Estimates, from a fitted model

For each compound: ML-estimated volume per atom [Å³]; ML-estimated Debye temperature [K]; ML-estimated coefficient of thermal conductivity [W/(m K)]; ML-estimated formation energy [eV/atom]
monoclinic C₁₀Na₃Cl₆NO (P2₁) | 17.88, 210, 1.58, -0.40
tetragonal ZrSc₂Sn (I4/mmm) | 22.8, 310, 14.0, -0.59
Na2V2H19C3NO12 | 8.84, 390, 1.73, -1.13
CaI5 | 44.1, 100, 0.66, -0.89
Li2CuF4 | 10.25, 460, 2.61, -2.65
CsPH₆C₂Se₂ | 17.01, 170, 1.23, -0.21
In2GeSe | 28.6, 210, 2.67, -0.29
Ni₃As | 11.69, 330, 13.5, -0.32
GdO₉Ta₃ | 12.29, 440, 2.35, -3.27
cubic Ce₄CuBN₄ (P4̄3m) | 15.41, 360, 3.61, -1.45
MnOs₂F₁₂ | 14.00, 210, 1.67, -2.07
DyCd | 25.6, 210, 18.3, -0.40
Cs₃VW₃O₁₃ | 17.06, 250, 1.09, -2.35
Na₃GdC₃O₁₂ | 13.01, 350, 1.80, -1.78
Li₂In₀.₈Bi₀.₂Ge₄HO₁₁ | 12.00, 410, 2.24, -1.93
Ho2CuH5Ag4OF2 | 12.21, 260, 1.59, -1.05
AgCd₂GaSe₄ | 26.2, 190, 1.24, -0.60
Li₆Zn₃Nb₄Si₆O₂₈ | 11.19, 530, 1.97, -2.79
tetragonal NbGa₃Rh₄ (I4/mcm) | 14.20, 340, 19.0, -0.69
SrZn₃ScGaO₇ | 12.57, 440, 4.76, -2.52
orthorhombic Cs₂N₂ (Immm) | 30.9, 120, 1.25, -0.19
tetragonal Cu(AuSe)₂ (I4₁/amd) | 20.6, 150, 1.11, -0.07
rhombohedral Fe₂H₆Se₃O₁₂ (R3c) | 11.11, 340, 2.15, -1.10
CsErV₄O₁₂ | 15.82, 320, 2.18, -2.66
NiHgC4N4O4 (I-4) | 16.15, 220, 2.16, -0.32
Li₂N₂ | 9.28, 580, 26.5, -0.33
CsAlSb2O7 | 14.59, 400, 2.59, -2.11
RbErReSi₂O₈ | 14.13, 370, 2.00, -2.82
Cs₂CNSBrO₄ | 22.3, 160, 0.80, -1.39
ZnCuPH3O6 | 9.74, 430, 2.36, -1.62
monoclinic H₉AgC₆N₂Cl (P2₁/c) | 10.46, 240, 1.46, -0.05
Gd₃Si₄Al₂ | 20.1, 360, 13.6, -0.67